Estimates for ideal, clean interfaces

Ba (110) on corundum-type Al2O3 (11−20) by estimated r2SCAN+rVV10 (remark: this method failed a lab check: a work of adhesion's change between two substrates) -> work of separation 1.31 J/m2
Cmcm CaTi2O4(001) on I41md NbP(001) by estimated r2SCAN+rVV10 -> work of separation 2.49 J/m2